Q: What does ML-r2SCAN+rVV10 give for 56.1SnO2·22.3Al2O3·11.5In2O3·10.1Ga2O3 glass (remark: a learned potential made the glass)?
A: The density is 5.63 g/cm³.

Q: What does ML-r2SCAN+rVV10 give for 20.5In2O3·39.8GeO2·39.8ZnO glass (remark: a learned potential made the glass)?
A: The density is 5.67 g/cm³.

Q: What does ML-r2SCAN+rVV10 give for amorphous Si42B23Na21Al14 oxide (remark: a learned potential made the glass)?
A: The density is 2.23 g/cm³.

Task: estimate the ML-r2SCAN+rVV10 result for amorphous Si66B16La14Y4 oxynitride with 30% N (remark: a learned potential made the glass).
Answer: density 3.29 g/cm³

Task: estimate the ML-r2SCAN+rVV10 result for 69.5Bi2O3·30.5SiO2 glass (remark: a learned potential made the glass).
Answer: density 7.68 g/cm³

Task: estimate the ML-r²SCAN result for amorphous Hf60Zr29Si11 (remark: a learned potential made the glass).
Answer: density 10.89 g/cm³

Q: What does ML-r2SCAN+rVV10 give for Nb48Si35Sb17 glass (remark: a learned potential made the glass)?
A: The density is 6.71 g/cm³.

Q: What does ML-r²SCAN give for non-crystalline Hf40La39Ti21 (remark: a learned potential made the glass)?
A: The density is 8.68 g/cm³.

Q: What does ML-r2SCAN+rVV10 give for Ge31Si7Te56Se6 glass (remark: a learned potential made the glass)?
A: The density is 5.09 g/cm³.

Task: estimate the ML-r2SCAN+rVV10 result for 39.3Al2O3·39.3P2O5·21.4GeO2 glass (remark: a learned potential made the glass).
Answer: density 2.76 g/cm³

Task: estimate the ML-r2SCAN+rVV10 result for 60La2O3·40BaO glass (remark: a learned potential made the glass).
Answer: density 5.90 g/cm³

Task: estimate the ML-r2SCAN+rVV10 result for 64ZnO·36SiO2 glass (remark: a learned potential made the glass).
Answer: density 4.13 g/cm³